Estimates, from a fitted model

For each compound: ML-estimated Debye temperature [K]; ML-estimated thermal conductivity [W/(m K)]; ML-estimated Young's modulus [GPa]; ML-estimated H_V [gigapascals]
Sr2CuTe0.09W0.91O6: 360, 2.46, 150, 7.6
CaIrIn₄: 230, 30.4, 97, 2.75
Zn₀.₂₅Ni₀.₇₅O: 550, 10.8, 209, 6.5
CaOSi₃ (I4mm, tetragonal): 490, 12.3, 124, 7.7
Ti5Al2Mo2: 390, 11.8, 168, 7.1
Ba₀.₈₅Ir₃.₉₄Pt₀.₀₆As₁₂: 310, 4.70, 178, 8.5
Ba₀.₉₁Sr₀.₀₉Pb₃: 130, 8.7, 44.3, 1.00
Hf₂.₂Ni₂Sn₀.₈: 310, 12.1, 198, 11.6
CoDyFeSn: 320, 7.1, 143, 5.1
Zn₂GeRh: 310, 19.3, 145, 4.53
AgB2Te4O16: 320, 3.73, 75, 6.3
Co₀.₉₉Fe₀.₀₁P₂: 690, 22.7, 301, 13.7
BaBi₂S₄: 190, 0.68, 45.3, 1.11
BaAuSi₃: 350, 28.5, 121, 5.1
ZnAg2S4Ge: 250, 0.74, 56, 2.49
BaGa₂Ru₂ (I4/mmm, tetragonal): 230, 8.8, 91, 4.70